Estimated by a model fitted to DFT

* gallium nitride, pair made of a fluorine-on-nitrogen substitution and a vacancy on the nitrogen sublattice (FN–VN): estimated DFT-HSE06 complex binding energy for F_N^0 + V_N^1- ⇌ (F_N–V_N)^1- (positive if bound) 0.88 eV
* monoclinic hafnia (No. 14), pair made of a barium-on-hafnium substitution and a sodium-on-hafnium substitution (BaHf–NaHf): ML-DFT-HSE06 (remark: shallow levels aren't counted) (1-/3-) charge transition level above the VBM 1.89 eV